Neural-network predictions for real and hypothetical materials:

* La6Al3P2Rh6S30 (No. 1): ML-r2SCAN+rVV10 (remark: without LO-TO splitting) highest zone-center phonon frequency 589 cm-1
* PbZrO3/CaSnO3, (001) orientation, at the in-plane lattice constant of PbSn0.75Ti0.25O3: an ML model of a dielectric-dependent hybrid + spin-orbit coupling (remark: this method failed a lab check) hole barrier from the first layer into the second 1.53 eV